Machine-learning estimates, not calculations

| formula | functional | remark | work of separation [J/m²] |
|---|---|---|---|
| face-centered cubic Al(110) on cubic Ge(110) | estimated r2SCAN+rVV10 | this method failed a lab check: work of separation | 1.76 |